ML-r2SCAN+U gives NaNiClF6 (P-31c) (at 300 K) a thermal-conductivity-weighted median phonon group velocity of 2.08 km/s.
ML-r2SCAN+rVV10 gives Sr2ZnSbAs (P21/m) (T = 300 K) a thermal-conductivity-weighted median phonon group velocity of 1.79 km/s.
ML-r²SCAN gives CaZrV2O8 (I-4m2) (T = 300 K) a thermal-conductivity-weighted median phonon group velocity of 3.57 km/s.
ML-r²SCAN gives BeSnN2 (Pna21) (T = 300 K) a thermal-conductivity-weighted median phonon group velocity of 3.66 km/s.
ML-r2SCAN+rVV10 predicts that BaAgAcTe3 (P21/m) (T = 300 K) has a thermal-conductivity-weighted median phonon group velocity of 1.46 km/s.
ML-r²SCAN predicts that Bi12Cl3O16F (P-3m1) (T = 300 K) has a thermal-conductivity-weighted median phonon group velocity of 1.48 km/s.
ML-r²SCAN predicts that AlGeAs (P3m1) (T = 300 K) has a thermal-conductivity-weighted median phonon group velocity of 2.81 km/s.
ML-r2SCAN+rVV10 gives Na2ZnTePo (P3m1) (T = 300 K) a thermal-conductivity-weighted median phonon group velocity of 1.46 km/s.
ML-r2SCAN+rVV10 gives RaSr2Bi2 (P-3m1) (T = 300 K) a thermal-conductivity-weighted median phonon group velocity of 1.34 km/s.
ML-r2SCAN+U gives La2MnZrO6 (P21/c) (T = 300 K) a thermal-conductivity-weighted median phonon group velocity of 2.90 km/s.
ML-r²SCAN predicts that Sr2Ti9Tl4O22 (P21/c) (T = 300 K) has a thermal-conductivity-weighted median phonon group velocity of 1.70 km/s.
ML-r2SCAN+rVV10 gives Al7O10 (R32) (T = 300 K) a thermal-conductivity-weighted median phonon group velocity of 5.04 km/s.
ML-r2SCAN+rVV10 predicts that HgZnS2 (R3m) (at 300 K) has a thermal-conductivity-weighted median phonon group velocity of 1.83 km/s.
ML-r2SCAN+rVV10 gives Bi4Tl2Se9 (P-3c1) (T = 300 K) a thermal-conductivity-weighted median phonon group velocity of 1.118 km/s.
ML-r²SCAN gives Tl2AgF4 (P21/c) (T = 300 K) a thermal-conductivity-weighted median phonon group velocity of 1.143 km/s.
ML-r²SCAN predicts that SrSn(AsO4)2 (C2/m) (T = 300 K) has a thermal-conductivity-weighted median phonon group velocity of 2.40 km/s.
ML-r²SCAN predicts that Mg2ThO4 (C2/m) (T = 300 K) has a thermal-conductivity-weighted median phonon group velocity of 3.03 km/s.
ML-r2SCAN+U gives SrGaCoNi2F11 (Cm) (T = 300 K) a thermal-conductivity-weighted median phonon group velocity of 2.34 km/s.
ML-r2SCAN+U predicts that InCrVF6 (P312) (T = 300 K) has a thermal-conductivity-weighted median phonon group velocity of 1.79 km/s.
ML-r²SCAN predicts that NaSbN2 (R-3m) (at 300 K) has a thermal-conductivity-weighted median phonon group velocity of 3.84 km/s.
ML-r²SCAN gives Sc2(CN2)3 (C2/m) (at 300 K) a thermal-conductivity-weighted median phonon group velocity of 4.10 km/s.
ML-r2SCAN+U predicts that Sr2CeSbO6 (C2/m) (T = 300 K) has a thermal-conductivity-weighted median phonon group velocity of 2.69 km/s.
ML-r2SCAN+rVV10 predicts that Ag2BeSnS4 (I-4) (T = 300 K) has a thermal-conductivity-weighted median phonon group velocity of 1.61 km/s.
ML-r²SCAN gives KNa3In8O16 (Fd-3m) (at 300 K) a thermal-conductivity-weighted median phonon group velocity of 2.49 km/s.
ML-r2SCAN+rVV10 gives Ge4Te3S (C2) (T = 300 K) a thermal-conductivity-weighted median phonon group velocity of 1.63 km/s.
ML-r2SCAN+rVV10 gives Y2OSe2 (R-3m) (at 300 K) a thermal-conductivity-weighted median phonon group velocity of 2.46 km/s.
ML-r²SCAN predicts that BaLaNbO5 (P1) (T = 300 K) has a thermal-conductivity-weighted median phonon group velocity of 2.45 km/s.
ML-r²SCAN gives CaHg2P2 (P-3m1) (at 300 K) a thermal-conductivity-weighted median phonon group velocity of 1.61 km/s.
ML-r²SCAN predicts that Na6WN4 (P42/nmc) (T = 300 K) has a thermal-conductivity-weighted median phonon group velocity of 2.86 km/s.
ML-r2SCAN+rVV10 predicts that BaSrCuBi (F-43m) (T = 300 K) has a thermal-conductivity-weighted median phonon group velocity of 1.45 km/s.
ML-r²SCAN gives Hf2(CN2)N2 (P-3m1) (T = 300 K) a thermal-conductivity-weighted median phonon group velocity of 2.75 km/s.
ML-r²SCAN gives GdIrRuO5 (P-1) (T = 300 K) a thermal-conductivity-weighted median phonon group velocity of 2.83 km/s.